Calculated results with some random noise added

With approximate r2SCAN, we obtain for tin hopping between interstitial positions in zinc sulfide (ZnS) (F4̄3m, cubic) (zinc-blende, neutral charge state) (remark: The lowest form's or the saddle's largest moves, in the smaller cell and then in HSE06, add up to over 0.8 Å, so HSE06's value is less sure) an E_m (3D) of 0.87 eV.